- non-crystalline Ga₂O₃–P₂O₅–Nb₂O₅ (49 mol% Ga₂O₃, 26 mol% P₂O₅, 25 mol% Nb₂O₅): ML-r2SCAN with HSE06's shift (remark: a learned potential made the glass; this method failed a lab check) refractive index (633 nm) 1.787
- non-crystalline SiO₂–MgO–B₂O₃ (50 mol% SiO₂, 41.3 mol% MgO, 8.7 mol% B₂O₃): ML-r2SCAN with HSE06's shift (remark: a learned potential made the glass; this method failed a lab check) refractive index (633 nm) 1.554
- non-crystalline TiO₂–BaO–SiO₂ (64 mol% TiO₂, 33 mol% BaO, 3 mol% SiO₂): ML-r2SCAN with HSE06's shift (remark: a learned potential made the glass; this method failed a lab check) refractive index (633 nm) 2.061
- non-crystalline Al₂O₃–Y₂O₃–ZrO₂–SiO₂ (24.5 mol% Al₂O₃, 19.4 mol% Y₂O₃, 38.8 mol% ZrO₂, 17.3 mol% SiO₂): ML-r2SCAN with HSE06's shift (remark: a learned potential made the glass; this method failed a lab check) refractive index (633 nm) 1.893
- non-crystalline Hf₀.₈₃Mg₀.₁₂Zr₀.₀₅O₁.₅₉N₀.₂: ML-r2SCAN with HSE06's shift (remark: a learned potential made the glass; this method failed a lab check) refractive index (633 nm) 2.150
- non-crystalline PbO–P₂O₅–Al₂O₃ (71 mol% PbO, 20 mol% P₂O₅, 9 mol% Al₂O₃): ML-r2SCAN with HSE06's shift (remark: a learned potential made the glass; this method failed a lab check) refractive index (633 nm) 1.997
- amorphous Y52Zn17Ca16Nb15 oxide: ML-r2SCAN with HSE06's shift (remark: a learned potential made the glass; this method failed a lab check) refractive index (633 nm) 2.017
- non-crystalline HfO₂–La₂O₃–Ta₂O₅ (93.6 mol% HfO₂, 3.7 mol% La₂O₃, 2.7 mol% Ta₂O₅): ML-r2SCAN with HSE06's shift (remark: a learned potential made the glass; this method failed a lab check) refractive index (633 nm) 2.093